ML estimates (not simulated directly):

Crystal  Functional  Remark  Work of separation [J/m²]
hexagonal TiSe(101̄0) grown on hexagonal WC(101̄1), coincidence cell 4  ML-r2SCAN+rVV10  this method failed a lab check  2.5